Machine-learning estimates, not calculations

Sb on Si's site next to interstitial vanadium (V, which isn't a vacancy) in α-quartz SiO2 (P3221) was studied in ML-estimated HSE06 hybrid DFT, where its pair binding energy (isolated defects minus complex) for Sb(Si)⁺ + vanadiumᵢ⁺ → (Sb(Si)-vanadiumᵢ)²⁺ equals -0.4 eV.
Within ML-HSE06, Sc on In's site next to a vacancy of P in zinc-blende InP (F-43m) is found to have a stabilization energy of the pair in Sc_In(0) + v_P(+3) → Sc_In–v_P(+3) of -0.04 eV.
The Si_O substitutional defect as a nearest neighbour of Al occupying one Zr site in baddeleyite (ZrO2) was studied in estimated HSE06, where its complex binding energy for total charge -2 equals 0.92 eV.
Within ML-estimated HSE06, K on Zr's site next to Sr on Hf's site in HfZrO4 (Pc) (an ordered alloy) is found to have a binding energy (positive if they attract) (K_Zr(-3) + Sr_Hf(-2) → K_Zr–Sr_Hf(-5)) of -0.62 eV.
N on O's site next to Ta on Ge's site in alpha-quartz GeO2 (P3121) was studied in surrogate HSE06, where its binding energy (positive if they attract) (between neutral defects) equals 2.85 eV.
Within surrogate HSE06, the 1NN complex of interstitial N with a single Na atom replacing Mo in 2H-MoS2 (P63/mmc) is found to have a binding energy (positive if they attract) (Fermi level at the conduction band's bottom) of 0.53 eV.
Within ML-HSE06, a nearest-neighbor pair of K on the Si site and substitutional B on the Si sublattice in Si2N2O (Cmc21) is found to have a binding energy for B_Si(+1) + K_Si(+1) → B_Si–K_Si(+2) of 1.53 eV.
Within ML-predicted HSE06, Hf on Ce's site next to Lu on Ce's site in fluorite CeO2 is found to have a complex binding energy for total charge -1 of 0.21 eV.
B on Si's site next to Mg on Si's site in 4H-SiC was studied in ML-predicted HSE06, where its binding energy (positive if they attract) (B_Si(-1) + Mg_Si(0) → B_Si–Mg_Si(-1)) equals 0.49 eV.
C in place of one O atom paired with Cl in place of one O atom in wurtzite ZnO was studied in surrogate HSE06, where its binding energy at E_F = the conduction band's bottom equals 0.64 eV.
The La_Ti-F_i pair in anatase TiO2 (I41/amd) was studied in ML-HSE06, where its stabilization energy of the pair in La_Ti(-1) + F_i(-1) → La_Ti–F_i(-2) equals 0.42 eV.
A complex of a Fe atom occupying a Si site and interstitial O in beta-Si3N4 (P63/m) was studied in estimated HSE06, where its equilibrium binding energy at mid-gap equals -0.2 eV.
The F monovacancy and S at a site normally held by F side by side in fluorite CaF2 was studied in estimated HSE06, where its binding energy (positive if they attract) (between neutral defects) equals 4.63 eV.
C on O's site next to Mo on Hf's site in polar orthorhombic HfO2 was studied in estimated HSE06, where its binding energy associated with C_O(-2) + Mo_Hf(-2) → C_O–Mo_Hf(-4) equals 0.07 eV.
Within estimated HSE06, Mo on Ga's site next to interstitial Li in alpha-GaN is found to have a defect-pair binding energy for Mo_Ga(+1) + Li_i(+1) → Mo_Ga–Li_i(+2) of -0.29 eV.
Interstitial Be next to interstitial Li in β-Ga2O3 was studied in surrogate HSE06, where its binding energy (Fermi level at the host's own trapped hole's level) equals -0.56 eV.
Within surrogate HSE06, the Cd_Al-V_Al pair in w-AlN is found to have a binding energy (positive if they attract) (Fermi level at the valence band's top) of 0.59 eV.
Within surrogate HSE06, the Al_Sn substitutional defect immediately neighbouring substitutional Ti on the Sn site in cassiterite (SnO2) is found to have a binding energy at E_F = mid-gap of 0.04 eV.
A complex of the La-on-Al substitution and Re on the Al sublattice at nearest-neighbour separation in α-Al2O3 was studied in ML-predicted HSE06, where its reaction energy gain for La_Al(0) + Re_Al(-2) → La_Al–Re_Al(-2) equals 0.61 eV.
The H_i-Ni_i complex in diamond cubic Si was studied in ML-estimated HSE06, where its binding energy (positive if they attract) (H_i(+1) + Ni_i(0) → H_i–Ni_i(+1)) equals 0.26 eV.
Li at an interstitial site and one S atom in place of a host Ge atom on neighbouring sites in germanium was studied in ML-HSE06, where its energy released by the reaction S_Ge(0) + Li_i(+1) → S_Ge–Li_i(+1) equals 0.61 eV.
Be on the La sublattice as a nearest neighbour of Nb on the Al sublattice in rhombohedral LaAlO3 (R-3c) was studied in surrogate HSE06, where its complex binding energy with E_F at the conduction band's bottom equals 0.82 eV.
The F_As-Lu_Ga pair in zinc-blende GaAs (F-43m) was studied in ML-HSE06, where its pair binding energy for a Fermi level at mid-gap equals 0.93 eV.
Within surrogate HSE06, niobium replacing a silicon atom beside lanthanum in place of one hafnium atom in hafnon, HfSiO4 is found to have a neutral binding energy of 4.58 eV.
Within surrogate HSE06, the Ba_Zn-H_i pair in crystalline InGaZnO4, with Ga and Zn ordered in rows is found to have a binding energy (positive if they attract) (Ba_Zn(0) + H_i(+1) → Ba_Zn–H_i(+1)) of 0.31 eV.
Within ML-predicted HSE06, a F_i interstitial beside Sn on the C site in C (Fd-3m) is found to have a binding energy (positive if they attract) (Fermi level at mid-gap) of 0.04 eV.